# Properties predicted by machine learning (not calculations)

With ML-r2SCAN+rVV10 with HSE06 band edges, we obtain for the IrTe₂–ML MoSSe (Se side down) interface (remark: this method failed a lab check) an n-SBH of 1.16 eV. Calculations on a dilute Ru solute in Ca [Im-3m] with ML-r²SCAN yield a solution energy referenced to the solute's elemental chemical potential of 0.87 eV. With ML-r2SCAN+U, with HSE06's ε∞, we obtain for Li₄WO₅ [P1̄, #2] a static εr of 19.7. With ML-r2SCAN+rVV10, we obtain for K₃Rb₂SnPtBr₁₀ [P2₁, #4] a predicted band gap of 0.53 eV.